Surrogate-model predictions

According to surrogate r2SCAN+rVV10, a rhombohedral Ti5Al2C3(0001)/CsCl-type PrCd(111) stack has a work per unit area to separate the interface into two free surfaces of 2.69 J m-2. At the surrogate r2SCAN+rVV10 level, a fcc Cu(111)/β-TeO3(10-11) stack (remark: this method failed a lab check: work of separation) shows a work per unit area to separate the interface into two free surfaces of 2.99 J m-2. At the surrogate r2SCAN+rVV10 level, a cubic Yb(111)/tetragonal Nb4O5(201) stack shows a work per unit area to separate the interface into two free surfaces of 1.74 J m-2. According to surrogate r2SCAN+rVV10, a fcc Cu(110)/tetragonal MoO2(100) stack has a work per unit area to separate the interface into two free surfaces of 1.27 J m-2.